Properties predicted by machine learning for materials that may not exist (not first-principles results).

Calculations on CrGe₂NiScSi₂ (Cmmm) with ML-r²SCAN yield a formation energy of -0.40 eV atom⁻¹.